Estimates, from a fitted model

For each compound: ML-estimated bulk modulus [GPa]; ML-estimated Debye temperature [K]
Mn6Sn5 = 67 304
Ga0.89Se0.16Te1.84 (P6/mmm) = 29.0 196
Cs3Yb2O4 = 44.9 210
Dy5Br9N2 = 31.2 170
K0.7Na1.3MgC2O6 = 60 494
MnNb2Se9Pb3 = 42.0 180
GdB2Mo3 = 195 439
Zr2Fe2O7 = 190 562